Machine-learning estimates, not calculations

Formula  Method  Remark  Work of separation W_sep [J m-2]
orthorhombic Cr3C2 (100) on top of monoclinic HfSe3 (001)  ML-predicted r2SCAN+rVV10  this method failed a lab check: work of separation  2.45
monoclinic TiS3 (001) on top of SiO2 (100) (P4_12_12)  ML-predicted r2SCAN+rVV10  -  0.79
hexagonal PdTe (0001) on top of monoclinic TaSe3 (10-1)  ML-predicted r2SCAN+rVV10  -  0.7
trigonal CaZn2P2 (10-11) on top of tetragonal PbTiO3 (100)  ML-predicted r2SCAN+rVV10  -  1.21
R-3m B6As(01-12) on Pnnm FeAs2(001)  ML-predicted r2SCAN+rVV10  -  3.31
tetragonal Mo5Si3 (101) on top of tetragonal W5Si3 (101)  ML-predicted r2SCAN+rVV10  -  6.06
orthorhombic Rh2S3 (010) on top of cubic ScNiSb (110)  ML-predicted r2SCAN+rVV10  -  2.51
tetragonal NbP (101) on top of zircon-type ZrSiO4 (100)  ML-predicted r2SCAN+rVV10  this method failed a lab check: work of separation  1.44
Im-3m K(110) on P63/mcm Ti5Si3(10-10)  ML-predicted r2SCAN+rVV10  -  1.12
P63/mcm Hf5Si3(0001) on Pmn21 Cu2HgSiSe4(010)  ML-predicted r2SCAN+rVV10  this method failed a lab check: work of separation  2.56
orthorhombic Pd3S (001) on top of rhombohedral NaInSe2 (01-12)  ML-predicted r2SCAN+rVV10  this method failed a lab check: work of separation  0.96
cubic LaMg (110) on top of orthorhombic CaTiO3 (001)  ML-predicted r2SCAN+rVV10  this method failed a lab check: work of separation  2.19
cubic AgBr (111) on top of orthorhombic Ta3N5 (001)  ML-predicted r2SCAN+rVV10  -  1.12
α-Pt2Si (101) on top of trigonal La2O3 (0001)  ML-predicted r2SCAN+rVV10  this method failed a lab check: work of separation  1.13
Fm-3m YB12(110) on Fm-3m CdF2(110)  ML-predicted r2SCAN+rVV10  this method failed a lab check: work of separation  2.18
tetragonal Nb5Si3 (100) on top of cubic SnTe (100)  ML-predicted r2SCAN+rVV10  this method failed a lab check: work of separation  2.24
bcc Cs (100) on top of rhombohedral RbNdS2 (10-14)  ML-predicted r2SCAN+rVV10  this method failed a lab check: work of separation  0.29
cubic HfB12 (100) on top of Ruddlesden-Popper Ca3Ti2O7 (100)  ML-predicted r2SCAN+rVV10  this method failed a lab check: work of separation  2.26
anti-ThCr2Si2-type La2BiO2 (103) on top of cubic AuZn (110)  ML-predicted r2SCAN+rVV10  -  1.31
bcc Ta (110) on top of cubic Si (100)  ML-predicted r2SCAN+rVV10  this method failed a lab check: work of separation  3.88
cubic YSb (100) on top of rhombohedral RbLaS2 (10-14)  ML-predicted r2SCAN+rVV10  this method failed a lab check: work of separation  1
cubic YbHg (110) on top of β-Ta2N (10-10)  ML-predicted r2SCAN+rVV10  -  2.78
cubic SrHg (110) on top of cubic ZnAl2O4 (100)  ML-predicted r2SCAN+rVV10  this method failed a lab check: work of separation  2.05
cubic Ge (110) on top of cubic Li2Te (111)  ML-predicted r2SCAN+rVV10  -  0.45